Output of a DFT surrogate for known or invented materials (not calculations)

With ML-r2SCAN+rVV10 with HSE06 band edges, we obtain for monolayer h-BN on Mg(0001) (remark: this method failed a lab check) a φ_Bn of 2.53 eV.
Calculations on a Zn(0001) contact to 1L-SnS with ML-r2SCAN+rVV10 with HSE06 band edges (remark: this method failed a lab check) yield a φ_Bn of 0.89 eV.
Calculations on a MoSi₂(110) contact to 1L-Sb₂Te₃ with ML-r2SCAN+rVV10 with HSE06 band edges (remark: this method failed a lab check) yield a φ_Bn of -0.24 eV.
Calculations on a TiC(100) contact to 1L-WSi₂N₄ with ML-r2SCAN+rVV10 with HSE06 band edges (remark: this method failed a lab check) yield a φ_Bn of 1.39 eV.